Machine-learning estimates, not calculations

At the surrogate HSE06 level, the nearest-neighbour configuration of the Ni-on-Hf substitution and an extra C atom between lattice sites in baddeleyite-type HfO2 (remark: shallow levels aren't counted) shows a position of the 0/-1 level above the VBM of 3.6 eV.
At the surrogate HSE06 level, a vacant O site beside Se replacing an O atom in alpha-Al2O3 (space group R-3c) (remark: shallow levels aren't counted) shows a ε(+4/+3) above the valence band maximum of 0.64 eV.